Machine-learning estimates, not calculations

compound & theory & interfacial work of separation [J/m2] \\
\hline
Im-3m Li (110) with a Pm-3m Ba3SnO (110) overlayer & surrogate r2SCAN+rVV10 & 0.6 \\
Fm-3m LaTe (100) with a P42/mnm CoGa3 (001) overlayer & surrogate r2SCAN+rVV10 & 1.8 \\